At the ML-HSE06+SOC level, the interface of Al₀.₆₂₅Ga₀.₃₇₅As₀.₆₂₅P₀.₃₇₅ with magnesium sulfide on a (110) GaP substrate (remark: this method failed a lab check) shows a hole barrier from Al₀.₆₂₅Ga₀.₃₇₅As₀.₆₂₅P₀.₃₇₅ into MgS of 2.31 eV.
According to ML-HSE06+SOC, the interface of In₀.₄₃₇₅Ga₀.₅₆₂₅As₀.₉₃₇₅Sb₀.₀₆₂₅ with ZnMgSe (81.25% Zn) on a (001) InP substrate (remark: this method failed a lab check) has a hole barrier from In₀.₄₃₇₅Ga₀.₅₆₂₅As₀.₉₃₇₅Sb₀.₀₆₂₅ into Zn₀.₈₁₂₅Mg₀.₁₈₇₅Se of 1.01 eV.
At the ML-HSE06+SOC level, the interface of InGaSb (12.5% In) with AlGaSb (81.25% Al) on a (001) InP substrate (remark: this method failed a lab check) shows a hole barrier from In₀.₁₂₅Ga₀.₈₇₅Sb into Al₀.₈₁₂₅Ga₀.₁₈₇₅Sb of 0.43 eV.
According to ML-HSE06+SOC, the interface of In₀.₆₂₅Al₀.₁₈₇₅Ga₀.₁₈₇₅As with In₀.₄₃₇₅Al₀.₅₆₂₅As₀.₅Sb₀.₅ on a (001) GaSb substrate (remark: this method failed a lab check) has a hole barrier from In₀.₆₂₅Al₀.₁₈₇₅Ga₀.₁₈₇₅As into In₀.₄₃₇₅Al₀.₅₆₂₅As₀.₅Sb₀.₅ of -0.07 eV.
At the ML-HSE06+SOC level, the interface of CdMgTe (93.75% Cd) with HgCdTe (12.5% Hg) on a (001) CdTe substrate (remark: this method failed a lab check) shows a hole barrier from Cd₀.₉₃₇₅Mg₀.₀₆₂₅Te into Hg₀.₁₂₅Cd₀.₈₇₅Te of -0.11 eV.
According to ML-HSE06+SOC, the interface of Hg₀.₀₆₂₅Zn₀.₆₂₅Cd₀.₃₁₂₅S with CdMgS (25% Cd) on a (110) Ge substrate (remark: this method failed a lab check) has a hole barrier from Hg₀.₀₆₂₅Zn₀.₆₂₅Cd₀.₃₁₂₅S into Cd₀.₂₅Mg₀.₇₅S of 0.72 eV.
At the ML-HSE06+SOC level, the interface of InAsP (93.75% P) with indium phosphide on a (001) In₀.₅Al₀.₅As substrate (remark: this method failed a lab check) shows a hole barrier from InAs₀.₀₆₂₅P₀.₉₃₇₅ into InP of 0.05 eV.
At the ML-HSE06+SOC level, the interface of AlAs₀.₅₆₂₅P₀.₂₅Sb₀.₁₈₇₅ with SiGe (65.625% Ge) on a (110) Zn₀.₁₂₅Mg₀.₈₇₅S substrate (remark: this method failed a lab check) shows a hole barrier from AlAs₀.₅₆₂₅P₀.₂₅Sb₀.₁₈₇₅ into Si₀.₃₄₃₇₅Ge₀.₆₅₆₂₅ of -0.64 eV.
At the ML-HSE06+SOC level, the interface of indium phosphide with InGaSb (43.75% In) on a (001) InP₀.₆₂₅Sb₀.₃₇₅ substrate (remark: this method failed a lab check) shows a hole barrier from InP into In₀.₄₃₇₅Ga₀.₅₆₂₅Sb of -0.94 eV.
At the ML-HSE06+SOC level, the interface of InGaAs (12.5% In) with Zn₀.₅Mg₀.₅Se₀.₁₂₅Te₀.₈₇₅ on a (110) AlP₀.₈₇₅Sb₀.₁₂₅ substrate (remark: this method failed a lab check) shows a hole barrier from In₀.₁₂₅Ga₀.₈₇₅As into Zn₀.₅Mg₀.₅Se₀.₁₂₅Te₀.₈₇₅ of 0.10 eV.
According to ML-HSE06+SOC, the interface of indium phosphide with Zn₀.₁₂₅Cd₀.₅₆₂₅Mg₀.₃₁₂₅S₀.₅Se₀.₅ on a (001) In₀.₅Ga₀.₅As substrate (remark: this method failed a lab check) has a hole barrier from InP into Zn₀.₁₂₅Cd₀.₅₆₂₅Mg₀.₃₁₂₅S₀.₅Se₀.₅ of 0.87 eV.
According to ML-HSE06+SOC, the interface of zinc telluride with Zn₀.₃₇₅Cd₀.₂₅Mg₀.₃₇₅Se on a (110) InP substrate (remark: this method failed a lab check) has a hole barrier from ZnTe into Zn₀.₃₇₅Cd₀.₂₅Mg₀.₃₇₅Se of 1.37 eV.